These calculated values have been blurred a little, so none is exact.

The approximate HSE06+SOC result for the change in electron Schottky barrier height of the B_Si defect coordinated to 2 Ge and 2 Si at site 1 in plane 1 of Si0.5Ge0.5/a-Ti0.33(Si,Ge)0.67 junction sample 2 is 0.3 eV.
Entry for the antimony impurity occupying germanium site 3 in plane 4, surrounded by 1 Ge and 3 Si, at an amorphous Ti0.50(Si,Ge)0.50 contact on Si0.5Ge0.5 (sample 6): approximate r²SCAN (VASP, relaxed, spin orbit: False) change in electron Schottky barrier height = -0.7 eV.
Property: change in electron Schottky barrier height; system: the Si/amorphous Ti0.50Si0.50 interface (sample 11) with In in place of Si at site 1 of layer 1 (neighboring atoms: 3 Ti and 3 Si); approximate r²SCAN (Ansatz, unrelaxed, spin orbit: False) value: -0.04 eV.
For the Ga-for-Si substitution at plane 3, site 1 (4-fold coordinated by Si) in a-Ti0.50Si0.50-on-Si contact sample 1, the change in electron Schottky barrier height expected from approximate HSE06+SOC is 0.19 eV.
The approximate r²SCAN (VASP, unrelaxed, k points: 2, spin orbit: False) value of the change in electron Schottky barrier height for the indium impurity occupying germanium site 3 in plane 4, surrounded by 2 Ge and 2 Si, at an amorphous Ti0.50(Si,Ge)0.50 contact on Si0.5Ge0.5 (sample 10) is 0.7 eV.
The approximate r²SCAN (VASP, relaxed) prediction for the change in electron Schottky barrier height of the B-for-Si substitution at plane 3, site 1 (4-fold coordinated by Si) in a-Ti0.50Si0.50-on-Si contact sample 9 is 0.36 eV.
Turning to the arsenic impurity occupying germanium site 3 in plane 2, surrounded by 1 Ge and 3 Si, at an amorphous Ti0.33(Si,Ge)0.67 contact on Si0.5Ge0.5 (sample 3), the approximate HSE06+SOC change in electron Schottky barrier height amounts to -0.7 eV.
Our approximate r²SCAN (VASP, relaxed) estimate of the change in electron Schottky barrier height for the As-doped a-Ti0.50(Si,Ge)0.50/Si0.5Ge0.5 contact (sample 11, dopant on Ge site 5 of the film, next to 2 Ti, 2 Ge and 2 Si) is about -0.1 eV.
The change in electron Schottky barrier height that approximate r²SCAN (VASP, relaxed) assigns to Sb for Si in plane 1 (site 1, with 3 Ti, 2 Ge and 1 Si as neighbours) at a contact of amorphous Ti0.62(Si,Ge)0.38 on Si0.5Ge0.5, sample 3 is about 0.01 eV.
